Output of a DFT surrogate for real and hypothetical materials

[ML-r2SCAN and r2SCAN+rVV10] Na2SbAsTe4 [P2/m, monoclinic]: ε_inf = 16.1